ML estimates (not calculations)

monoclinic Zr₁₀Se₂S₃ (C2/m) by ML-DFT (r2SCAN) => imaginary part of the interband dielectric function at 1.5 eV 25.2